Predictions of a model fitted to DFT:

[ML-HSE06] MoAg3Cl8 in C222: predicted band gap Eg = 0.00 eV
[ML-r2SCAN+rVV10] Ga4Ca in I4/mmm: formation enthalpy = -0.44 eV/atom
[ML-r2SCAN, quasi-harmonic to first order] Cu3Ti2Sc2S4F4 in R3m: average linear CTE at room temperature (r2SCAN) = 13.6 10⁻⁶/K
[ML-HSE06, on the structure from r2SCAN+D4] PtS2 in R-3m: electronic contribution to the relative permittivity at the HSE06 level = 10.2